Calculated results with some random noise added

| Compound | Space group | System | Theory | Remark | Result |
|---|---|---|---|---|---|
| InGaZnO4 | P2/m | Li on Zn's site next to a vacancy of Ga, an ordered alloy | approximate HSE06 | Li_Zn–v_Ga(-3) can rearrange into a lower defect; Li_Zn–v_Ga(-4) can rearrange into a lower defect; Li_Zn–v_Ga(-4) may not be converged; Li_Zn–v_Ga can rearrange into a lower defect | transition level above valence band (-3/-4) 2.6 eV |
| 4H-SiC | - | N on C's site next to O on C's site | approximate HSE06 | - | energy of the +1/-1 transition above the valence band top 2.59 eV |
| wurtzite BeO | P63mc | H at an interstitial site paired with Li substituting for Be at nearest-neighbour distance | approximate HSE06 | - | ε(0/-2) above the valence band maximum 6.44 eV |
| zinc-blende GaAs | - | Ga_As-H_i complex | approximate HSE06 | - | location of ε(+1/0) above the valence band edge 0.08 eV |
| α-quartz SiO2 | P3221 | Ga_Si substitutional defect in the first coordination shell of substitutional Sn on the Si site | approximate HSE06 | the host may rearrange around Ga_Si–Sn_Si(+1) | ε(+1/0) referenced to the valence band edge 0.75 eV |
| diamond-cubic Ge | Fd-3m | nearest-neighbor pair of a H_i interstitial and a vacant Ge site | approximate HSE06 | - | (-2/-3) level measured from the valence band maximum 0.75 eV |
| beta-Si3N4 | - | complex of substitutional carbon on the silicon sublattice and oxygen substituting for nitrogen | approximate HSE06 | - | (+1/0) level measured from the valence band maximum 3.48 eV |
| monoclinic HfO2 | - | nearest-neighbor pair of Nb at a Hf site and substitutional In on the Hf sublattice | approximate HSE06 | - | thermodynamic -1/-2 level above the valence band 5.22 eV |